ML-r²SCAN+rVV10 with HSE06 band edges gives the Bi vacancy in AlBiTe in Cm (remark: further charges may be stable) a transition level above valence band (0/-1) of 0.91 eV. ML-HSE06 hybrid DFT predicts that a Mg-for-Sn substitution in Sn₂O(CH₂) in Pccn (remark: further charges may be stable) has a transition level above valence band (+1/0) of 0.21 eV.